{"compound": "TmOI(001) (P4/nmm) with an Ag(100) (Fm3̄m) overlayer", "method": "ML-r²SCAN+rVV10", "remark": "this method failed a lab check", "work of separation [J/m²]": 0.4}
{"compound": "InTi₂Ge₃ (112̄0)", "space_group": "P3m1, #156", "method": "ML-r2SCAN", "adsorption energy of H by r2SCAN [eV]": -0.3}
{"compound": "Mo₂LiBa₃O₉", "space_group": "C2, #5", "method": "ML-r²SCAN+U", "remark": "without LO-TO splitting", "highest zone-center phonon [cm-1]": 806}
{"compound": "P-6m2 WN(10-12) on Pa-3 FeS2(100)", "method": "ML-r²SCAN+rVV10 with HSE06 band edges", "remark": "this method failed a lab check", "electron barrier [eV]": 0.4}